Learned estimates of DFT results (not first-principles results).

Compound, Symmetry, Functional, Least unscreened plasma energy over polarisations [eV]
tetragonal Sr4Si2Sb3As3Pd8, "P-4m2, #115", ML-r2SCAN, 2.52